Estimates, from a fitted model

For each compound: ML-estimated Debye temperature [kelvin]; ML-estimated enthalpy of formation [eV atom⁻¹]
MoN2 [Aea2]: 718, -0.25
Gd-Pt compound Gd3Pt: 160, -0.72
La-Pb-Os compound La4PbOs: 157, -0.45
SbTe0.8S0.2Ru [P2_1/c]: 346, -0.35
Mg2TlN5B2: 419, -0.64
BaNiB3: 440, -0.32
Si3As: 418, -0.08
LaGa5Ir: 325, -0.59